ML-r2SCAN meta-GGA predicts that amorphous SiO2/HfO2 with an oxide layer of 75% La and 25% Mo (remark: a learned potential made the glass; this method failed a lab check; the HfO2 is largely crystalline) has a Vth change of -0.517 V.
ML-r2SCAN meta-GGA gives monoclinic NbNd₂K₂O₇ in P2₁ (remark: without LO-TO splitting) a top zone-centre optical mode of 813 cm-1.
ML-r2SCAN+rVV10 predicts that non-crystalline titanium silicon oxide (Ti₀.₆₇Si₀.₃₃O₂) (remark: a learned potential made the glass) has a ΔE_f of -3.16 eV/atom.
ML-r2SCAN with hybrid band edges predicts that amorphous Al0.5Ta0.5O1.22N0.52 on monolayer MoTe2 (remark: a learned potential made the glass; this method failed a lab check) has a conduction-edge offset (insulator relative to the semiconductor) of 0.59 eV.
ML-r2SCAN meta-GGA gives tetragonal Pt₄Cr₆Nb₃Hf₄ in I4/mmm a predicted electronic band gap of 0.00 eV.
ML-HSE06 hybrid DFT gives Fe on Ga's site in GaAlO3 in R32 (remark: further charges may be stable) an acceptor ionization energy (-/0) of 4.28 eV.
ML-r2SCAN meta-GGA gives non-crystalline B-W-Bi-Ta (29 at.% W, 7 at.% Bi and 6 at.% Ta, balance B) (remark: a learned potential made the glass) a ΔE_f of 0.03 eV/atom.
ML-r2SCAN on a learned potential's paths gives Fr hopping between interstitial positions in rhombohedral FrAsO₂ in R3̄m (ion charge: 1, path: the easiest) an activation energy for migration of 0.15 eV.
ML-r2SCAN meta-GGA predicts that trigonal NdK₃Sb₂O₆ in P3̄ has a hole mass of 1.66 m_e.
ML-r2SCAN+rVV10 with HSE06 band edges predicts that K(110)/In₂O₃(011̄2) (corundum type) has a φ_Bn of -0.62 eV.
ML-r2SCAN+rVV10 gives a film of cubic MgSe₂(110) on orthorhombic PdSe₂(001) (remark: this method failed a lab check) a separation work of 0.37 J m-2.
ML-r2SCAN meta-GGA predicts that Mg2Hf3Zr2O12 in P-1 has a shear modulus of 83 GPa.
ML-r2SCAN with hybrid band edges predicts that amorphous La0.8Sm0.2O1.5 on SiGe (remark: a learned potential made the glass; this method failed a lab check; 4f levels left out) has a conduction-edge offset (insulator relative to the semiconductor) of 2.11 eV.
ML-r2SCAN+rVV10 with HSE06 band edges gives P4/mmm MnIr(112) on F-43m AlSb(110) (remark: this method failed a lab check) a φ_Bn of 1.04 eV.
ML-r2SCAN+rVV10 gives a film of low-pressure Mg₃BN₃(101̄2) on monoclinic Zn₃Mo₂O₉(001) (remark: this method failed a lab check) a separation work of 1.72 J m-2.
ML-r2SCAN+rVV10 gives non-crystalline tungsten germanium zinc strontium oxide (Ge/(W+Ge+Zn+Sr) = 0.38, Zn/(W+Ge+Zn+Sr) = 0.11, Sr/(W+Ge+Zn+Sr) = 0.08) (remark: a learned potential made the glass) a mass per unit volume of 5.01 g/cm³.
ML-r2SCAN+rVV10 gives non-crystalline IGZO (Ga:Zn:In = 54:38:8) (remark: a learned potential made the glass) a ΔE_f of -1.84 eV/atom.
ML-r2SCAN+rVV10 with HSE06 band edges gives t-HfO₂(100)/B3 AlSb(111)B, fit 2 a valence band offset (film relative to the substrate) of -4.15 eV.
ML-r2SCAN meta-GGA gives Mn2RuMgN in P4/mmm a formation energy of -0.34 eV/atom.
ML-r2SCAN meta-GGA predicts that Hf2Ga on GaAs(110) has an interface energy per unit area of 0.37 J m-2.
ML-r2SCAN meta-GGA predicts that non-crystalline Si-N-H-O (22 at.% N, 17 at.% H and 4 at.% O, balance Si, 2.303 g/cm3) (remark: a learned potential made the glass) has an ε(0) of 10.9.
an ML model of an optimally tuned hybrid with spin-orbit coupling predicts that PbY4Hf3O14 in R-3m has a predicted electronic band gap of 4.33 eV.
ML-r2SCAN meta-GGA gives Np and Al on each other's sites in NpCu4Al8 in I4/mmm (charge: 0) an energy cost of swapping two nearby atoms of 2.37 eV.
ML-HSE06 hybrid DFT predicts that rhombohedral CeTlS₂ in R3̄m has a high-frequency dielectric constant of 5.89.
ML-r2SCAN meta-GGA predicts that tetragonal Zn₂OS in P4̄m2 has an average linear thermal expansion coefficient at 300 K of 6.1 ppm/K.
ML-r2SCAN+rVV10 gives a film of TaN(101̄0) (P6̄2m) on apatite Ca₅P₃O₁₂F(0001) (remark: this method failed a lab check) a separation work of 1.66 J m-2.
ML-r2SCAN meta-GGA gives Ru3Ir on amorphous ZrO2 with 4.5 O/nm² between them (remark: a learned potential made the glass) an unrelaxed work of separation of 2.22 J m-2.
ML-r2SCAN+rVV10 with HSE06 band edges gives single-layer BiOI/CoSi₂(110) (remark: this method failed a lab check) a φ_Bn of -0.26 eV.
ML-r2SCAN+rVV10 gives monoclinic Hg₂ZnSc₆Tb₁₂Se₁₂ in C2/m a formation energy of -1.60 eV/atom.
ML-r2SCAN+rVV10 gives the (131) surface of MgTi2O4 in Cmcm a work function of 2.63 eV.
an ML model of a dielectric-dependent hybrid + SOC gives the LaScO₃/KSb₀.₂₅Ta₀.₇₅O₃ heterojunction grown on LaAl₀.₇₅Ga₀.₂₅O₃(001) (remark: this method failed a lab check) a valence band offset (first layer relative to the second layer) of 0.59 eV.
ML-r2SCAN meta-GGA gives K5Ge2B3S15 in P21/c a shear modulus of 9.2 GPa.